Compound & Symmetry & Functional & Static dielectric constant \\
\hline
rhombohedral FrCd(NO₂)₃ & R3 & ML-r2SCAN & 6.7 \\
monoclinic Dy₃SbO₆ & C2/m & ML-r2SCAN+rVV10 & 25.7 \\
LaMgAl11O19 & P63mc & ML-r2SCAN & 13.1 \\
monoclinic MgZn₂O₃ & Cm & ML-HSE06 & 7.4 \\
monoclinic Li₄Ta₃VO₁₂ & Cc & ML-HSE06 & 39.2 \\
trigonal Ba₄Sb₃MoF₂₀ & P3m1 & ML-r2SCAN+U and PBEsol+U & 13.2 \\
Cs3Fe3Os4O16 & P-43m & ML-r2SCAN+U and HSE06 & 13.9 \\
triclinic Y₂₄Cu₇RuO₄₈ & P1 & ML-r2SCAN+U & 16.4 \\
orthorhombic GdSeI & Pmmn & ML-r2SCAN+rVV10 and HSE06 & 9.8 \\
tetragonal praseodymium cuprate & I4/mmm & ML-r2SCAN and HSE06 & 17.4 \\
triclinic Ra₇MgW₈O₃₂ & P1 & ML-B3LYP & 9.4 \\
tetragonal Cs₂Li₂CeSe₅S & P4/mmm & ML-r2SCAN and r2SCAN+rVV10 & 12.0 \\